Formula & Symmetry & Theory & Predicted band gap [eV] \\
\hline
V$_{3}$CoB$_{5}$ & P$\bar{6}$2c & ML-r2SCAN & 0.0 \\
ThSn$_{3}$Rh$_{3}$Se$_{2}$Cl$_{11}$ & P2$_{1}$ & ML-r2SCAN+rVV10 & 0.5 \\